monolayer InSe on Ta2Se
functional: ML-r2SCAN+rVV10
ideal work of separation (unrelaxed): 0.3 J/m2

monolayer SnS2 on Al(111)
functional: ML-r2SCAN+rVV10 with HSE06 band edges
remark: this method failed a lab check
n-type SBH: 0.9 eV

orthorhombic Ag3SbS4 in #31, substitutional fluorine on the sulfur site
functional: an ML model of the study of a defect (r2SCAN, against HSE06's band edges)
remark: further charges may be stable
defect formation enthalpy at mid-gap EF under the growth conditions most favourable to the defect: 0.9 eV

orthorhombic SiCo2 in #59
functional: ML-DFT (r2SCAN)
bulk modulus B: 218 GPa

monoclinic CuZnAl2GeSi2BN8 in #3, substitutional iron on the aluminum site
functional: an ML model of the study of a defect (r2SCAN, against HSE06's band edges)
remark: further charges may be stable
defect formation enthalpy at mid-gap EF under the growth conditions most favourable to the defect: 0.2 eV

In2O3 in Ia-3, Rh on In's site
functional: an ML model of the study of a defect (r2SCAN, against HSE06's band edges)
remark: further charges may be stable
defect formation enthalpy at mid-gap EF under the growth conditions most favourable to the defect: 0.1 eV

triclinic Ba3Sr3Sc2Co4O15 in #1
functional: ML-r2SCAN+U
bulk modulus B: 111 GPa

rhombohedral magnesium metatitanate in #161
functional: ML-TASK
estimated band gap: 4.2 eV

FeIr/a-HfO2 gate stack
functional: ML-DFT (r2SCAN)
remark: a learned potential made the glass; this method failed a lab check
WF_eff: 4.5 eV

PbHfO3/NaSbO3 heterostructure, coherently strained to (001)-oriented PbSnO3
functional: an ML model of a dielectric-dependent hybrid+SOC
remark: this method failed a lab check
VBM of PbHfO3 relative to NaSbO3: 1.3 eV

Fm-3m BaSe(100) on R-3c Al2O3(01-12)
functional: ML-r2SCAN+rVV10 with HSE06 band edges
VBM of BaSe relative to Al2O3: 2.6 eV

trigonal La2Zn3N4 in #156
functional: ML-DFT (r2SCAN)
estimated band gap: 1.1 eV

(210)-oriented monoclinic CaLaFeWO6 surface in #7
functional: ML-r2SCAN+U
VBM depth below vacuum: 4.0 eV

orthorhombic WMo2Ru5 in #42
functional: ML-DFT (r2SCAN)
average linear thermal expansion coefficient at 300 K: 7 ppm/°C

orthorhombic silicon diselenide in #72, substitutional phosphorus on the selenium site, at the defect's most favorable μ limit
functional: ML-r2SCAN+rVV10 with HSE06 band edges
remark: further charges may be stable
formation energy (EF = Eg/2): 1.1 eV

orthorhombic Mg3SbN in #71
functional: ML-DFT (r2SCAN)
r2SCAN electronic dielectric constant: 10

orthorhombic lanthanum chromium oxide in #62
functional: ML-hybrid DFT (HSE06)
estimated band gap: 4.4 eV

rhombohedral Lu3Bi(BO3)4 in #146
functional: ML-DFT (r2SCAN)
modulus of elasticity in shear: 50 GPa

Ca4Sn3O10 in I4/mmm, (001) surface, from the bulk band edges
functional: ML-hybrid DFT (HSE06)
VBM depth below vacuum: 6.0 eV

cubic ZrAg2Zn in #225
functional: ML-DFT (r2SCAN)
enthalpy of formation: -0.1 eV atom⁻¹

Cu with Tc in solid solution (550 K)
functional: ML-DFT (r2SCAN)
GB segregation free energy: -0.3 eV

a-Si0.66Mg0.22Ti0.12O1.78
functional: an ML model of a learned potential
density: 2.5 g/cc

Fd-3m YIr2(110) on Ima2 Ca2Ga2O5(010)
functional: ML-r2SCAN+rVV10 with HSE06 band edges
remark: this method failed a lab check
n-type SBH: 0.8 eV

AuCu/ZnO(10-10) metal-semiconductor junction
functional: ML-r2SCAN with HSE06 band edges
remark: this method failed a lab check
n-type SBH: 0.4 eV

orthorhombic Li7N2Br in #65
functional: ML-DFT (r2SCAN)
bulk modulus B: 43 GPa

hexagonal niobium metal in #191, dilute Hf solute
functional: ML-DFT (r2SCAN)
heat of solution with respect to the pure elemental solute: 0.1 eV

(100)-oriented triclinic Fr2CrTiF8 surface in #2, from the bulk band edges
functional: ML-hybrid DFT (HSE06)
VBM depth below vacuum: 4.6 eV

orthorhombic Gd12H12Eu2O16 in #16
functional: ML-hybrid DFT (HSE06)
estimated band gap: 2.1 eV

(10-11)-oriented trigonal PdSb2O6 surface in #162, from the bulk band edges
functional: ML-DFT (r2SCAN)
VBM depth below vacuum: 7.4 eV

monoclinic LiRhSi in #12
functional: ML-r2SCAN, quasi-harmonic to first order
average linear CTE at 300 K (r2SCAN): 14 ppm/°C

ferroelectric orthorhombic ZrO2(100) with a FeRh(100) overlayer
functional: ML-r2SCAN+rVV10 with HSE06 band edges
remark: this method failed a lab check
n-type SBH: 1.4 eV

monoclinic YInTe3 in #11
functional: ML-r2SCAN+rVV10
effective mass of holes: 0.6 mₑ